Estimates, from a fitted model

Columns: ML-estimated average atomic volume [Å³]; ML-estimated formation enthalpy per atom [eV/atom]
Np3S4 = 22 -1.94
ThLi2P2 = 19.6 -1.20
UCs2I4O2 = 39 -1.95
Ba2PuPaN6 = 16.8 -1.28
PuI3O8 = 15.6 -1.16
AmBr2 = 32 -2.00
ThCs2P2S8 = 29 -1.26
NaBa5UO11F = 17.4 -2.87